Approximate values from a learned model:

crystal, symmetry, case, method, remark, result
"amorphous Ge–As–Se–S (20 at.% Ge, 14 at.% As, 45 at.% Se and 21 at.% S)", -, -, ML-r²SCAN+D3, a learned potential made the glass, form. energy -0.1 eV per atom
monoclinic MgInF₅, C2/c, -, ML-r²SCAN+rVV10, -, rigidity modulus 40 GPa
tetragonal Nb₄O₅(100) grown on tetragonal BaO₂(001), -, -, ML-r²SCAN+rVV10, this method failed a lab check, interfacial work of separation 4.0 J/m²
orthorhombic Ga₂Fe₄NiIr₈Rh, Cmm2, -, ML-DFT (r2SCAN), -, intraband plasma frequency 3.3 eV
HfGa4Al, P4/mmm, -, ML-DFT (r2SCAN), -, intraband plasma frequency 6.1 eV
trigonal Mg₃Os₄Pt₂ (0001) surface, P3̄m1, -, ML-r²SCAN+rVV10, -, work function φ 4.5 eV
amorphous SiTeOx (Si:Te = 60:40), -, -, ML-DFT (r2SCAN), a learned potential made the glass, static dielectric constant 8
monoclinic NiMnS₄ (201̄) surface, C2/m, -, ML-DFT (r2SCAN), -, work function φ 5.8 eV
tetragonal Ge₅Te₄ (110) surface, I4/m, -, ML-RPBE, -, O adsorption energy (RPBE) 0.7 eV
InP channel with an amorphous Si₀.₉B₀.₁O₀.₇₈N₀.₇₈ dielectric, -, -, ML-r²SCAN with hybrid band edges, a learned potential made the glass; this method failed a lab check, conduction band offset of Si₀.₉B₀.₁O₀.₇₈N₀.₇₈ with respect to InP 3.7 eV
orthorhombic Hg₂SiO₄, Fddd, temperature: 300 K, ML-r²SCAN+rVV10, -, isotopically pure lattice thermal conductivity 3 W m-1 K-1
tetragonal Ca₅TlIn₂SbAs, I4/mcm, -, ML-DFT (r2SCAN), -, predicted E_g 0.0 eV
cubic MgCrZn₄, F4̄3m, -, ML-DFT (r2SCAN), -, predicted E_g 0.0 eV
tetragonal MnGaAl₂ (111) surface, I4/mmm, -, ML-DFT (r2SCAN), -, work function φ 4.3 eV
trigonal Zr₅O₇ (0001) surface, P3̄m1, -, ML-DFT (r2SCAN), -, work function φ 3.9 eV
hexagonal Hf₆CuAl₂, P6̄2m, -, ML-DFT (r2SCAN), -, intraband plasma frequency 3.9 eV
trigonal BaYAu₂As₂, P3̄m1, -, ML-DFT (r2SCAN), -, intraband plasma frequency 2.7 eV
monoclinic Ca₂Bi₂O₅, P2₁/c, -, ML-hybrid DFT (HSE06), -, formation energy -2.0 eV per atom
Pb on CdS(0001̄), -, -, ML-DFT (r2SCAN), -, interfacial energy 0.2 J/m²
1L arsenene/VTe₂ interface, -, -, ML-r²SCAN+rVV10 with HSE06 band edges, this method failed a lab check, φ_Bn 1.2 eV
amorphous HfO₂ with a Hf₃Mo overlayer, -, -, ML-DFT (r2SCAN), a learned potential made the glass, unrelaxed W_sep 3.7 J/m²
orthorhombic SrB₅O₇H₃, Cmc2₁, -, ML-DFT (r2SCAN), -, m_h* 5 m₀
4H-SiC channel with an amorphous Ta₀.₇Tm₀.₃O₂.₂ dielectric, -, -, ML-r²SCAN with hybrid band edges, a learned potential made the glass; this method failed a lab check; 4f levels left out, conduction band offset of Ta₀.₇Tm₀.₃O₂.₂ with respect to 4H-SiC 0.3 eV
BiCO3, Pnma, Li on Bi's site, ML-r²SCAN with HSE06 band edges, further charges may be stable, charge-state transition level (0/−) referenced to the VBM 0.8 eV
amorphous AlSiCaOx (Al:Si:Ca = 81:11:8), -, -, ML-DFT (r2SCAN), a learned potential made the glass, static dielectric constant 8
GaN channel with an amorphous Al₀.₈Si₀.₂O₀.₆₄P₀.₆₄ dielectric, -, -, ML-r²SCAN with hybrid band edges, a learned potential made the glass; this method failed a lab check, conduction band offset of Al₀.₈Si₀.₂O₀.₆₄P₀.₆₄ with respect to GaN 2.0 eV
hexagonal MoTe₂(0001)/rhombohedral AgScO₂(0001), -, -, ML-r²SCAN+rVV10 with HSE06 band edges, -, valence band offset of MoTe₂ with respect to AgScO₂ -0.3 eV
tetragonal YMnFeSn₂, I4̄m2, -, ML-DFT (r2SCAN), -, rigidity modulus 32 GPa
KCoO3(CN)6, P-3m1, -, ML-DFT (r2SCAN), -, rigidity modulus 7 GPa
tetragonal TiSb₂(110) grown on tetragonal PbClF(001), -, -, ML-r²SCAN+rVV10, this method failed a lab check, interfacial work of separation 0.4 J/m²
BaYCuSe3, Cmcm, "interstitial H, in the growth that favours it most", ML-r²SCAN+rVV10 with HSE06 band edges, further charges may be stable, defect formation energy at mid-gap 1.9 eV
"amorphous SiO₂/HfO₂ with a mixed-oxide dipole layer (50% La, 50% P)", -, -, ML-DFT (r2SCAN), a learned potential made the glass; this method failed a lab check; the HfO2 is largely crystalline, threshold-voltage change (ΔV_TH) -0.49 V